Estimates, from a fitted model

Columns: ML-estimated electron affinity EA [eV]; ML-estimated Debye characteristic temperature [K]
PdK$_{2}$C$_{4}$O$_{4}$N$_{4}$, 2.70, 246
P$_{2}$H$_{18}$C$_{6}$NCl, 1.68, 265
Cs$_{0.98}$Rb$_{0.02}$Au (space group Pm$\bar{3}$m), 1.56, 110
Te$_{0.24}$Se$_{0.76}$, 4.56, 159
CuBa$_{5}$Sb$_{4}$, 2.22, 182
Cs$_{2}$Se, 0.47, 114
Al$_{2}$TiCl$_{10}$, 4.47, 172
FeBaTe$_{2}$, 3.49, 183
H$_{6}$PbCNF$_{3}$, 2.45, 234
CCl$_{1.2}$H$_{6}$I$_{1.8}$NSn, 3.78, 164
Ga$_{0.4}$In$_{0.6}$P, 4.07, 343
SBr$_{4}$, 4.00, 116
Li2YBr5, 2.45, 186
CH6NSiCl3, 1.92, 222
InBa$_{3}$P$_{3}$, 2.44, 224
Ge$_{0.1}$C$_{0.9}$, 2.23, 1464